Estimates for ideal, clean interfaces

| Compound | Functional | Remark | Result |
|---|---|---|---|
| Pm-3m TbHg(100) on R-3m PdCoO2(0001) | ML-r²SCAN+rVV10 | - | work of separation (WoS) 5.34 J m-2 |
| Mo2GaC(0001)/MgTiO3(01-12) interface | ML-r²SCAN+rVV10 | this method failed a lab check: work of separation | work of separation (WoS) 2.3 J m-2 |
| Al(111)/ZrRh3(100) interface | ML-r²SCAN+rVV10 | - | work of separation (WoS) 5.27 J m-2 |
| interface between Sn(100) and B-terminated W2B(001) (CuAl2 structure) | ML-r²SCAN+rVV10 | this method has passed no lab check, and failed one on pairs that react | interfacial cleavage energy 1.73 J m-2 |
| BaNb4O6(100)/CuAl(001) interface | ML-r²SCAN+rVV10 | - | work of separation (WoS) 2.35 J m-2 |
| interface between Mo(110) and TiSi(001) (FeB structure) | ML-r²SCAN+rVV10 | this method has passed no lab check, and failed one on pairs that react | interfacial cleavage energy 3.87 J m-2 |
| Th3P4(110)/FeSe2(010) interface | ML-r²SCAN+rVV10 | - | work of separation (WoS) 1.27 J m-2 |
| ThIr5(11-21)/ZrH2(101) interface | ML-r²SCAN+rVV10 | - | work of separation (WoS) 3.52 J m-2 |
| Hf3Te2(001)/rhombohedral GeTe(11-20) interface | ML-r²SCAN+rVV10 | this method failed a lab check: work of separation | work of separation (WoS) 0.36 J m-2 |
| NbB2(10-11)/ilmenite-type CaSnO3(01-12) interface | ML-r²SCAN+rVV10 | this method failed a lab check: work of separation | work of separation (WoS) 1.34 J m-2 |
| PdCu3(100)/hexagonal CdSe(11-20) interface | ML-r²SCAN+rVV10 | this method failed a lab check: work of separation | work of separation (WoS) 1.6 J m-2 |
| Xe(110)/AgInSe2(101) interface | ML-r²SCAN+rVV10 | - | work of separation (WoS) 0.18 J m-2 |